These notes report only estimates from a machine-learned model of what the named methods would give, not calculations or measurements. Some random noise has been added.

With the ML-HSE06 functional, the binding energy (drop in energy from two distant neutral defects to one neutral pair) for a defect pair in silicon with the Cr-on-Si substitution next to an interstitial Mn atom works out to about 2.36 eV.
For the segregation energy per dopant atom of the In_Si substitutional defect at the interface that Si(001) forms with CuTe (remark: an idealized interface), ML-r2SCAN yields -1.9 eV.
In the ML-r2SCAN description of the B_Si substitutional defect at an interface site in the Yb3Si5/SiGe(001) stack (remark: an idealized interface), the segregation energy per atom (most stable interface position minus a position inside the semiconductor) is about -1.20 eV.
Checked the ML-r2SCAN interface segregation energy for the Hf4CuSi4 (relaxed from COD 7213544)/SiGe(110) interface with the Ti_i defect (remark: an idealized interface) and got -2.8 eV.
The value we adopt for the ML-HSE06 pair binding energy of Ag substituting for Ge directly beside one Bi atom in place of a host Ge atom in SiGe, ordered as zinc blende (the real alloy is random) (remark: all defects neutral) is 1.1 eV.
Note on one Ag atom in an interstitial position trapped by a single S4V defect in germanium (remark: all defects neutral): interstitial trapping energy with ML-HSE06 is 1.94 eV.
Entry for a single Mo interstitial at the buried interface of HfGe-covered Si(111) (remark: an idealized interface): ML-r2SCAN energy of segregation (dopant at the optimal interface site minus dopant in the semiconductor) = -2.97 eV.
In the ML-r2SCAN description of Ni2B(101) (CuAl2 structure) covered first with H at 0.45 monolayer coverage and then with Rh(111) (remark: not checked against measurements), the relaxed work of separation (cost per unit area of detaching the film, with the impurity on the more favourable face) is 3.1 J/m².
System: substitutional Sb on the O site adjacent to the H interstitial in bixbyite In2O3; functional: ML-HSE06; complex binding energy (sum of the two neutral formation energies minus that of the neutral pair): 0.66 eV.
The ML-r2SCAN result for the segregation energy (negative when the best interface site is more stable than a site inside the semiconductor) of the Cl interstitial at the interface that Si(001) forms with BaGe6 (relaxed from COD 4341768) (remark: an idealized interface) is about -4.70 eV.
